Machine-learning estimates, not calculations

Crystal; Functional; Ideal work of separation [J/m2]
TmMg(100) on top of Zr5Ge3(10-10); ML-estimated r²SCAN+rVV10; 2.77